# Learned estimates of DFT results for materials that may not exist (not calculations)

ML-r²SCAN+rVV10 with HSE06 band edges run on Cmce KO(110) on P3221 SiO2(01-11) finished: valence offset (film less substrate) = 4.30 eV